# Properties predicted by machine learning for possibly hypothetical materials (not calculations)

ML-r2SCAN with HSE06 band edges predicts that a substitutional Sb impurity at the Si site (Sb<sub>Si</sub>) in silicon triboride (SiB<sub>3</sub>) in Imma (in the growth that favours it most) (remark: further charges may be stable) has a formation energy in the +1 charge state with the Fermi level at the valence band maximum of -0.17 eV.